Estimated by a model fitted to DFT

{"formula": "tetragonal MoSi₂(101) on a tetragonal Co₂B(211) substrate", "xc": "ML-predicted r2SCAN+rVV10", "ideal work of separation (W_sep) [J/m²]": 4.25}